1. YTe on AlN(10-10): ML-r²SCAN interface energy 1.37 J m⁻²
2. Er/In₂AsP (110): ML-r²SCAN interface energy -3.71 J m⁻²
3. Pd/c-BN (110): ML-r²SCAN interface energy 3.54 J m⁻²
4. LaRh₃/GaSb (100): ML-r²SCAN interface energy -0.47 J m⁻²
5. Rh₂Sn/CdSe (101̄0): ML-r²SCAN interface energy 0.79 J m⁻²
6. ZrSi on β-Ga2O3(100): ML-r²SCAN interface energy -1.94 J m⁻²
7. TiAl₃/Si (100), with Bi segregated at the interface: ML-r²SCAN interface energy 1.28 J m⁻²
8. La₅Si₃/ZnO (101̄0): ML-r²SCAN interface energy -3.50 J m⁻²